Estimates, from a fitted model

For each compound: ML-estimated atomic volume Ω [Å³]; ML-estimated enthalpy of formation ΔH_f [eV per atom]; ML-estimated polycrystalline shear modulus [GPa]; ML-estimated elastic modulus [GPa]
Zr$_{5}$Ge$_{7}$Pd$_{9}$ | 16.29 -0.84 60 164
SnGeSe | 24.6 -0.24 21.1 52
IrTl$_{2}$NaO$_{6}$ | 12.77 -1.03 41.5 109
WLu$_{2}$S$_{6}$ | 22.8 -1.44 23.0 57
C$_{6}$H$_{10}$S$_{2}$NI | 12.31 -0.04 4.49 11.3
In$_{5}$Eu$_{3}$P$_{7}$ | 24.8 -0.81 33.8 83
Cu2AsH7PbSe9 | 19.00 -0.17 9.2 23.9
C$_{3}$O$_{9}$Rb$_{2}$Si | 13.45 -2.06 25.2 62
C5H6N2ZnO6 | 9.73 -0.72 11.3 28.5
PdCsSi | 32.5 -0.37 10.4 27.5
VAg3P6O19 | 12.81 -2.08 24.2 62
Na$_{2}$Si$_{3}$CoO$_{8}$ | 12.74 -2.70 31.8 79
ZrTl2Ge3O9 (P63/m) | 15.57 -2.05 34.7 89
NiMgGd$_{2}$ | 24.3 -0.26 20.7 54
KH$_{2}$Br$_{3}$O$_{9}$ (P1) | 14.47 -0.44 11.4 28.5
PAl$_{2}$ | 18.69 -0.37 42.7 107
P$_{10}$H$_{4}$FO | 16.61 -0.31 11.3 27.9
Sn$_{2}$Ni$_{3}$In$_{8}$Tb$_{2}$ | 21.1 -0.44 36.3 94
SiP$_{2}$H$_{16}$C$_{6}$I$_{2}$ | 13.18 -0.18 4.66 11.7
NbMgKO$_{4}$ | 15.32 -2.84 32.5 86
POF$_{3}$ | 14.65 -2.68 8.0 19.2
WBaBr$_{4}$O$_{15}$ | 15.93 -0.59 15.0 37.8
Fe5Se4Cl2O12 | 14.57 -1.23 27.1 70
K2Cr4FeH4O16 | 13.50 -1.64 15.7 39.5